Calculated results with some random noise added

At the approximate r2SCAN level, the F_O-V_O pair, q = +1 in BeO (wurtzite) (remark: At the highest saddle the closed shell isn't the lowest electronic state) shows a migration enthalpy (within the (0 0 1) plane) of 5.24 eV.
At the approximate r2SCAN level, vacancy-mediated Sn diffusion in SiC (P63mc) (4H, on Si's site, paired with a vacancy of Si, charge -2, unpaired electrons: 2) shows a migration enthalpy (within the (0 0 1) plane) of 2.86 eV.
According to approximate r2SCAN, Si migration by the vacancy mechanism in TiO2 (P42/mnm) (rutile, on Ti's site, paired with a vacancy of Ti, charge -4) has a migration barrier (in all three dimensions) of 1.55 eV.
At the approximate r2SCAN level, Ti_int, q = 0 in C (Fd-3m) (diamond-cubic) shows an activation energy for migration (in all three dimensions) of 1.23 eV.
According to approximate HSE06, mobile interstitial Ge carrying total charge 0 in monoclinic ZrO2 has a migration enthalpy (within the (1 0 0) plane) of 2.58 eV.
According to approximate HSE06, argon migration by the interstitial mechanism in SnO (P4/nmm) (tetragonal, charge 0) (remark: The lowest form's or the saddle's largest moves, in the smaller cell and then in HSE06, add up to over 0.8 Å, so HSE06's value is less sure) has a hopping barrier for long-range diffusion (within the (0 0 1) plane) of 0.25 eV.
According to approximate r2SCAN, H_int in W (bcc) has a rate-limiting migration barrier (in all three dimensions) of 0.04 eV.
According to approximate r2SCAN, Sn migration by the interstitial mechanism in ZnS (F-43m) (zinc-blende, charge 0) (remark: The lowest form's or the saddle's largest moves, in the smaller cell and then in HSE06, add up to over 0.8 Å, so HSE06's value is less sure) has a migration enthalpy (in all three dimensions) of 0.74 eV.